N4O4Ta2Ti4Tl in P2_1 by ML-r2SCAN -> N(EF) 0.273 per eV per atom